These calculated values have been blurred a little, so none is exact.

Q: What is the approximate r²SCAN Eb for (Si_Sb-V_Ga)′′′ from Si_Sb′ + V_Ga′′ (positive means attraction) for Si on Sb's site next to a vacancy of Ga in zinc-blende GaSb (F-43m) (remark: Si_Sb–v_Ga can rearrange into a lower defect)? A: -0.46 eV.
When the Ta_Hf–Y_Hf pair in hafnium oxide (No. 29) is treated with approximate r²SCAN, the Eb for (Ta_Hf-Y_Hf)× from Ta_Hf• + Y_Hf′ (positive means attraction) is 0.25 eV.
The table lists the approximate HSE Eb for (Al_Si-O_C)′ from Al_Si′ + O_C× (positive means attraction) for Al on Si's site next to O on C's site in 4H-SiC (P63mc) as about 0.33 eV.
[approximate r²SCAN] The Eb for (C_S-W_Mo)′ from C_S′ + W_Mo× (positive means attraction) for the C_S–W_Mo pair in 2H-molybdenum disulfide (No. 194) is -0.2 eV.
